Learned estimates of DFT results for materials that may not exist.

- In0.0625Al0.25Ga0.6875As/Si1−xGex (x = 0.59375) heterostructure on GaAs(001): ML-HSE06+SOC (remark: this method failed a lab check) band offset VBM(first layer) − VBM(second layer) -0.39 eV
- orthorhombic Ca23ZnZr4O32 (calcium zinc zirconium oxide) [Amm2], V_O, in the growth that favours it most: ML-r2SCAN with HSE06 band edges (remark: further charges may be stable) formation energy with the Fermi level at midgap 1.55 eV
- trigonal Mg-Ba-Ag compound Mg4Ba2Ag3 [P-3m1]: ML-r2SCAN plasma frequency ωp 3.76 eV
- amorphous SiO2/HfO2 with an oxide layer of 75% Dy and 25% W: ML-r2SCAN (remark: a learned potential made the glass; this method failed a lab check; the HfO2 is largely crystalline) Vth change -0.265 V
- Bi2FeO5 [Pnnm]: ML-r2SCAN+U estimated Eg 0.59 eV
- HfPt6Au [I4/mmm]: ML-r2SCAN G-modulus 77 GPa
- amorphous SiO2/HfO2 stack with an oxide layer whose cations are 75% lead and 25% niobium: ML-r2SCAN (remark: a learned potential made the glass; this method failed a lab check; the HfO2 is largely crystalline) Vth change -0.725 V
- monoclinic Ag2CdGeSe4 [Pc], V_Cd^0, Cd-rich: ML-r2SCAN E_form 2.56 eV
- Rb2CdGeTe4 [I-42m]: ML-r2SCAN+rVV10 electron band mass 0.36 m₀
- monolayer PbI2 on Zn(10-10): ML-r2SCAN+rVV10 work of separation without relaxation 0.25 J m⁻²
- amorphous Ge7Si7Te86: ML-r2SCAN+D3 (remark: a learned potential made the glass) estimated electronic gap not counting tail states 0.96 eV
- MgAlF5 [C2221]: ML-r2SCAN estimated Eg 7.71 eV
- AgPdCl6 [P-1]: ML-r2SCAN (remark: without LO-TO splitting) top zone-centre optical mode 348 1/cm
- trigonal Au-Cd compound Au2Cd3 (10-13) surface [P-3m1]: ML-r2SCAN specific surface energy 0.71 J m⁻²
- monoclinic Ca2SnBaP (calcium tin barium phosphide) [P21/m], (10-1) face: ML-r2SCAN+rVV10 work function 2.67 eV
- C5H5Cl3O4 [P21/c]: ML-r2SCAN+rVV10 electron band mass 6.4 m₀